1. ordered ZnS0.5Se0.5 (space group P3m1, No. 156): ML-r²SCAN+rVV10 Poisson ratio 0.30
2. Cd2AsBr (space group P1): ML-r²SCAN+rVV10 distance to the next conduction band 1.4 eV
3. ordered Hg0.125Mg0.875Te (space group F-43m, No. 216), F at the Te position, defect formation energy minimized over growth conditions: ML-r²SCAN+rVV10 with HSE06 band edges (remark: further charges may be stable) formation energy with Fermi level at valence band top (charge +1) 0.6 eV
4. ThAg2F6 (space group P321, No. 150): ML-r2SCAN meta-GGA highest phonon frequency 464 cm-1
5. non-crystalline Ta0.65Ti0.19P0.1Sr0.06O2.315: ML-r²SCAN+rVV10 (remark: a learned potential made the glass) mean bond length 1.98 Å
6. copper germanium sulphide (Cu2GeS3) (space group Imm2, No. 44): ML-r2SCAN meta-GGA isochoric specific heat at 298 K 0.46 J/(g K)
7. skutterudite Os4ThAs12: ML-r2SCAN meta-GGA Debye temperature of the mean phonon frequency 354 K
8. TiPd2Ge (space group Pca21, No. 29): ML-r2SCAN meta-GGA interband ε2 (0.5 eV) 47
9. amorphous silicon lithium strontium gallium oxide (Li/(Si+Li+Sr+Ga) = 0.13, Sr/(Si+Li+Sr+Ga) = 0.09, Ga/(Si+Li+Sr+Ga) = 0.05): ML-r²SCAN+rVV10 (remark: a learned potential made the glass) mean coordination of the cations 4.2
10. fcc Al(110)/orthorhombic Sr3P4(110) stack: ML-r²SCAN+rVV10 shortest distance across 2.4 Å
11. PtRhBa2Ge4 (space group Amm2, No. 38): ML-r2SCAN meta-GGA lowest plasma frequency 2.6 eV
12. PtZnY2 (space group P-6m2, No. 187): ML-r2SCAN meta-GGA formation energy with spin-orbit coupling -0.8 eV/atom